We used a machine-learned model to estimate what the named method would give for every value below; these are not calculations or measurements. Some random noise has been added.

The predicted cluster binding energy (isolated neutral vacancy and dopants minus the neutral cluster) for a vacancy decorated with three Zn and one Te on adjacent substitutional sites in silicon, using estimated HSE06, is 8.4 eV.
Method: estimated HSE06; property: pairwise binding energy; structure: the nearest-neighbour configuration of Cu at an interstitial site and Cd at a site normally held by Si in SiGe, ordered as zinc blende (the real alloy is random) (remark: all defects neutral); value: 1.7 eV.
Our estimated HSE06 estimate of the cluster binding energy (isolated neutral vacancy and dopants minus the neutral cluster) for a cluster of one S and three Te substituted next to a vacancy in Ge (Fd-3m) is 8.5 eV.
The entry for W occupying one Si site and Se at a site normally held by Si in adjacent positions in the silicon lattice records the estimated HSE06 pair dissociation energy (energy needed to split the neutral pair into isolated neutral defects) as 1.8 eV.
Estimated HSE06 puts the total binding energy (neutral cluster relative to all its separate neutral parts, positive if bound) for a dopant-vacancy complex of composition Zn2BeV in Ge (Fd-3m) at about 2.70 eV.
Here the neutral-pair binding energy (positive when the pair is more stable than its separate neutral parts) for a single Zr interstitial with one Sc atom in place of a host Si atom as its nearest neighbour in SiGe is given by estimated HSE06 as 2.1 eV.
Estimated HSE06 puts the total binding energy (fully separated minus clustered, neutral charge states throughout) for the vacancy-dopant cluster As3AlV in silicon at 6.38 eV.
If you need the pair binding energy (energy of the isolated neutral defects minus that of the neutral pair) for the first-neighbour pair formed by P occupying one Si site and substitutional Ni in Si, estimated HSE06 gives 2.0 eV.
